Surrogate-model predictions

At the ML-predicted DFT-HSE06 level, Ga incorporated on the Y sublattice neighboring the vanadium interstitial in cubic yttrium sesquioxide (Ia-3, no. 206) shows an association energy (positive means attraction) for (Ga_Y-vanadium_i)^-1 from Ga_Y^-1 + vanadium_i^0 of 1.62 eV.
At the surrogate HSE06 level, titanium at a carbon site beside iodine on the silicon site in 4H-SiC shows a binding energy (positive if they attract) (between neutral defects) of 1.37 eV.
At the ML-estimated HSE06 level, a nearest-neighbor pair of an extra, interstitial nitrogen atom and tantalum substituting for hafnium in HfZrO4 (Pc) (an ordered alloy) shows a binding energy of the +4 complex of -0.02 eV.
At the ML-estimated HSE06 level, the Ga_i defect as a nearest neighbour of C substituting for Ga in wurtzite GaN shows a binding energy of the pair in charge state +1 of 3.98 eV.
At the estimated HSE06 level, Mg at a Zn site next to a Re atom occupying a Ga site in InGaZnO4 (P2/m) (an ordered alloy) shows a binding energy for all-neutral constituents of 0.04 eV.
According to ML-HSE06, one N atom in place of a host O atom as a nearest neighbour of substitutional Ni on the Sr site in tetragonal SrTiO3 (I4/mcm) has a binding energy of the complex formed via N_O(+2) + Ni_Sr(0) → N_O–Ni_Sr(+2) of 0.72 eV.
According to surrogate HSE06, a Se atom occupying an O site paired with a W_Hf substitution in hafnon, HfSiO4 has a binding energy (positive if they attract) (Se_O(0) + W_Hf(-1) → Se_O–W_Hf(-1)) of 1.09 eV.
According to ML-HSE06, F on Te's site next to F on Te's site in zinc-blende CdTe has a binding energy with pair and constituents neutral of 0.94 eV.
According to ML-HSE06, Te at a site normally held by C adjacent to one S atom in place of a host C atom in diamond (C) has a stabilization energy of the pair in S_C(+1) + Te_C(0) → S_C–Te_C(+1) of 1.96 eV.
At the ML-estimated HSE06 level, Se occupying one As site and an extra Ni atom between lattice sites on neighbouring sites in zinc-blende GaAs shows a binding energy for all-neutral constituents of 0.04 eV.
According to ML-HSE06, the Na_Ga substitutional defect paired with the H interstitial at nearest-neighbour distance in β-Ga2O3 has an energy gain upon Na_Ga(-2) + H_i(+1) → Na_Ga–H_i(-1) of 1.4 eV.
At the surrogate HSE06 level, As at a N site paired with B on the Al site in wurtzite AlN shows a binding energy (positive if they attract) (between neutral defects) of 1.19 eV.
According to estimated HSE06, Y on Al's site next to interstitial Ni in α-Al2O3 has a binding energy (attraction positive) for Y_Al(0) + Ni_i(+1) → Y_Al–Ni_i(+1) of 0.21 eV.
According to ML-estimated HSE06, the 1NN complex of substitutional Al on the Sn site with one Be atom in place of a host Sn atom in rutile SnO2 has a binding energy of the complex formed via Al_Sn(-1) + Be_Sn(0) → Al_Sn–Be_Sn(-1) of 0.64 eV.
At the ML-HSE06 level, the Ta_Zr-W_Zr complex in monoclinic ZrO2 (P21/c) shows an energy lowering upon pairing, Ta_Zr(0) + W_Zr(-1) + e⁻ → Ta_Zr–W_Zr(-2) of 0.15 eV.
At the ML-estimated HSE06 level, a single C atom replacing O as a nearest neighbour of B at a site normally held by Ti in anatase TiO2 shows a binding energy for all-neutral constituents of 3.96 eV.
At the ML-estimated HSE06 level, one Ge atom in place of a host Mo atom in the first coordination shell of Li substituting for Mo in 2H-MoS2 shows a binding energy when E_F lies at mid-gap of 0.42 eV.
According to ML-predicted HSE06, Ba on W's site next to Ti on W's site in 2H-WSe2 has a binding energy for Ba_W(+1) + Ti_W(0) → Ba_W–Ti_W(+1) of 1.1 eV.
At the ML-estimated HSE06 level, C replacing a Si atom paired with F at a Si site in silicon shows a binding energy (positive if they attract) (between neutral defects) of 1.2 eV.
At the surrogate HSE06 level, a complex of a C_Sn substitution and a S_O substitution in litharge-type SnO shows a complex binding energy for total charge +2 of 0.94 eV.
According to ML-estimated HSE06, Sc on the Mg sublattice immediately neighbouring S on the O sublattice in B1 MgO has a stabilization energy of the pair in S_O(+2) + Sc_Mg(+1) → S_O–Sc_Mg(+3) of -0.88 eV.
According to ML-estimated HSE06, the nearest-neighbour pair of substitutional Be on the Si site and the Co_Si substitutional defect in SiGe, ordered as zinc blende (the real alloy is random) has a Fermi-level-dependent binding energy at mid-gap of -0.05 eV.
According to ML-estimated HSE06, a La atom occupying a B site next to interstitial Cr in bulk hexagonal BN has an energy lowering upon pairing, La_B(0) + Cr_i(+1) → La_B–Cr_i(+1) of 1.23 eV.
At the surrogate HSE06 level, the Lu_Si-Sc_Si complex in alpha-quartz SiO2 (P3221) shows a binding energy (positive if they attract) (Lu_Si(0) + Sc_Si(-1) → Lu_Si–Sc_Si(-1)) of 0.55 eV.
According to ML-predicted HSE06, the Mn_B-Si_As complex in c-BAs has a binding energy with the Fermi level at mid-gap of 0.01 eV.
According to ML-estimated HSE06, the F_i-N_i complex in monoclinic HfO2 has a binding energy (attraction positive) for F_i(-1) + N_i(+2) → F_i–N_i(+1) of 1.26 eV.
At the ML-HSE06 level, Zn on Ga's site next to interstitial Co in zinc-blende GaSb shows a pair binding energy at total charge 0 of 0.36 eV.
According to surrogate HSE06, C on the P sublattice immediately neighbouring K occupying one In site in zinc-blende InP (F-43m) has a binding energy with the Fermi level at the valence band's top of 1.17 eV.
At the surrogate HSE06 level, a complex of N on the O site and W substituting for La in hexagonal La2O3 shows a reaction energy gain for N_O(-1) + W_La(+3) → N_O–W_La(+2) of 1.7 eV.
According to ML-HSE06, Nb on the Si site beside Al in place of one Si atom in β-Si3N4 has a binding energy of the complex formed via Al_Si(0) + Nb_Si(+1) → Al_Si–Nb_Si(+1) of 0.12 eV.
At the ML-HSE06 level, Si replacing a Zn atom paired with a F interstitial in zinc-blende ZnSe shows a defect-pair binding energy for Si_Zn(0) + F_i(-1) → Si_Zn–F_i(-1) of 0.42 eV.
At the estimated HSE06 level, Te on O's site next to a vacancy of O in alpha-quartz GeO2 (P3121) shows a binding energy for Te_O(0) + v_O(0) → Te_O–v_O(0) of 0.94 eV.